Machine-learning estimates, not calculations

* alpha-GaN, In on Ga's site next to interstitial C: ML-estimated HSE06 binding energy (positive if they attract) (In_Ga(0) + C_i(+2) → In_Ga–C_i(+2)) 0.09 eV